- SrAuZnSi$_{2}$ (space group I$\bar{4}$m2), (100) surface plane: ML-DFT (r2SCAN) work function Φ 3.9 eV
- a-SiO$_{2}$/a-HfO$_{2}$ (Pa oxide layer, 3.6×10¹⁴ cations cm⁻²): ML-DFT (r2SCAN) (remark: a learned potential made the glass; this method failed a lab check; the HfO2 is largely crystalline) V$_{th}$ shift -0.21 V
- In$_{3}$AlSb$_{2}$As$_{2}$ (space group C2), at 300 K: ML-r2SCAN+rVV10 monoisotopic lattice thermal conductivity 11 W/m-K
- a-SiO$_{2}$/(Ga,Ge)O$_{x}$/a-HfO$_{2}$ (Ga:Ge = 75:25 in the interlayer): ML-DFT (r2SCAN) (remark: a learned potential made the glass; this method failed a lab check; the HfO2 is largely crystalline) V$_{th}$ shift 0.11 V